## C13H8Cl2N6O2 (P-1, triclinic), tungsten at the carbon position, at the chemical potential limit most favorable to the defect
ML-r2SCAN with HSE06 band edges results
remark: further charges may be stable
defect formation enthalpy with the Fermi energy at midgap: 5.56 eV

## indium arsenide (InAs) (P6_3mc, hexagonal), lithium at an interstitial site
an ML model of the study of a defect (r2SCAN+rVV10, against HSE06's band edges) results
remark: further charges may be stable
formation energy of the defect with the Fermi level at mid-gap, under growth conditions that favour it: -0.16 eV

## yttrium fluoride (YF3) (P6_3/m, hexagonal), oxygen at the fluorine position, at the chemical potential limit most favorable to the defect
ML-r2SCAN with HSE06 band edges results
remark: further charges may be stable
defect formation enthalpy with the Fermi energy at midgap: 0.75 eV

## CuMg2GaS4 (I-42m, tetragonal), cobalt at the magnesium position, at the chemical potential limit most favorable to the defect
ML-r2SCAN with HSE06 band edges results
remark: further charges may be stable
defect formation enthalpy with the Fermi energy at midgap: -0.06 eV

## MgBaSe2 (P-4m2, tetragonal), vacant magnesium site, at the chemical potential limit most favorable to the defect
ML-r2SCAN+rVV10 with HSE06 band edges results
remark: further charges may be stable
defect formation enthalpy with the Fermi energy at midgap: 0.98 eV

## monoclinic strontium zinc tungstate, nitrogen at the oxygen position, at the chemical potential limit most favorable to the defect
ML-r2SCAN with HSE06 band edges results
remark: further charges may be stable
defect formation enthalpy with the Fermi energy at midgap: 1.95 eV

## orthorhombic scandium molybdate, hydrogen at an interstitial site
an ML model of the study of a defect (r2SCAN, against HSE06's band edges) results
remark: further charges may be stable
formation energy of the defect with the Fermi level at mid-gap, under growth conditions that favour it: 0.04 eV

## zinc telluride (ZnTe) (Pnma, orthorhombic), lithium at the zinc position, at the chemical potential limit most favorable to the defect
ML-r2SCAN+rVV10 with HSE06 band edges results
remark: further charges may be stable
defect formation enthalpy with the Fermi energy at midgap: -0.25 eV

## GaAl3As4 (P-43m, cubic), aluminum antisite on the gallium site, at the chemical potential limit most favorable to the defect
ML-r2SCAN with HSE06 band edges results
remark: further charges may be stable
defect formation enthalpy with the Fermi energy at midgap: -0.06 eV

## Cd8Se7S (F-43m), Cd on Se's site, in the growth that favours it most
ML-r2SCAN with HSE06 band edges results
remark: further charges may be stable
defect formation enthalpy with the Fermi energy at midgap: 1.01 eV

## Ca2VN3 (C2/c), interstitial Ca, in the growth that favours it most
ML-r2SCAN with HSE06 band edges results
remark: further charges may be stable
defect formation enthalpy with the Fermi energy at midgap: 1.67 eV

## barium selenide (BaSe) (Fm-3m, cubic), copper at an interstitial site, at the chemical potential limit most favorable to the defect
ML-r2SCAN+rVV10 with HSE06 band edges results
remark: further charges may be stable
defect formation enthalpy with the Fermi energy at midgap: 1.14 eV

## gallium antimonide (GaSb) (P6_3mc, hexagonal), antimony antisite on the gallium site, at the chemical potential limit most favorable to the defect
ML-r2SCAN+rVV10 with HSE06 band edges results
remark: further charges may be stable
defect formation enthalpy with the Fermi energy at midgap: 1.62 eV

## gallium vanadate (GaVO4) (I4_1/amd, tetragonal), tin at the gallium position
an ML model of the study of a defect (r2SCAN, against HSE06's band edges, with one trapped carrier's self-interaction removed) results
remark: further charges may be stable
formation energy of the defect with the Fermi level at mid-gap, under growth conditions that favour it: -0.22 eV

## triclinic magnesium pyroborate, germanium at the boron position, at the chemical potential limit most favorable to the defect
ML-r2SCAN with HSE06 band edges results
remark: further charges may be stable
defect formation enthalpy with the Fermi energy at midgap: 2.31 eV

## gadolinium tungstate (Gd2W3O12) (Pbcn, orthorhombic), vacant oxygen site, at the chemical potential limit most favorable to the defect
ML-r2SCAN with HSE06 band edges results
remark: further charges may be stable
defect formation enthalpy with the Fermi energy at midgap: 2.05 eV

## Zn4Te3Se (P-43m, cubic), lithium at the zinc position
an ML model of the study of a defect (r2SCAN+rVV10, against HSE06's band edges) results
remark: further charges may be stable
formation energy of the defect with the Fermi level at mid-gap, under growth conditions that favour it: -0.07 eV

## K3WO3F3 (R3, rhombohedral), vacant fluorine site, at the chemical potential limit most favorable to the defect
ML-r2SCAN with HSE06 band edges results
remark: further charges may be stable
defect formation enthalpy with the Fermi energy at midgap: -0.29 eV

## palladium oxide (PdO) (P4_2/mmc, tetragonal), zinc at the oxygen position, at the chemical potential limit most favorable to the defect
ML-r2SCAN with HSE06 band edges results
remark: further charges may be stable
defect formation enthalpy with the Fermi energy at midgap: 3.07 eV

## Ba2ZnO3 (Imm2, orthorhombic), vacant zinc site, at the chemical potential limit most favorable to the defect
ML-r2SCAN with HSE06 band edges results
remark: further charges may be stable
defect formation enthalpy with the Fermi energy at midgap: 0.64 eV

## strontium tetraborate (SrB4O7) (Cmmm, orthorhombic), strontium self-interstitial, at the chemical potential limit most favorable to the defect
ML-r2SCAN with HSE06 band edges results
remark: further charges may be stable
defect formation enthalpy with the Fermi energy at midgap: 7.46 eV

## Bi2(SeO3)3 (P21/c), interstitial H, in the growth that favours it most
ML-r2SCAN with HSE06 band edges results
remark: further charges may be stable
defect formation enthalpy with the Fermi energy at midgap: 0.74 eV

## zinc orthostannate (Zn2SnO4) (Cmmm, orthorhombic), aluminum at the zinc position, at the chemical potential limit most favorable to the defect
ML-r2SCAN with HSE06 band edges results
remark: further charges may be stable
defect formation enthalpy with the Fermi energy at midgap: -0.84 eV

## Li2GaBS4 (I-4, tetragonal), lithium antisite on the gallium site, at the chemical potential limit most favorable to the defect
ML-r2SCAN+rVV10 with HSE06 band edges results
remark: further charges may be stable
defect formation enthalpy with the Fermi energy at midgap: 0.93 eV